According to ML-HSE06, Sr2ZrO4 (201) (No. 55) (from the bulk band edges) has an ionization potential of 5.25 eV.
According to ML-r2SCAN, the point defect V(Ni)^× in TaNi13Ir2Al4 (No. 83) (Ni-rich) has a formation energy of 1.33 eV.